Estimates from a network trained on simulations (not simulated directly).

ML-HSE predicts that hexagonal K3BPd6Se3S9 (P63/m) has an electronic permittivity of 6.60. ML-GW (G0W0 from r2SCAN) gives Th7Hf3O20 (P1) a predicted band gap of 6.50 eV. ML-HSE predicts that monoclinic Cu2Ag3Sn2F15 (C2/m) has a predicted band gap of 3.28 eV. ML-r2SCAN with HSE06 band edges predicts that N_{Si} in orthorhombic SiB3 (Imma) (remark: further charges may be stable) has a transition level above valence band (0/-1) of 1.17 eV.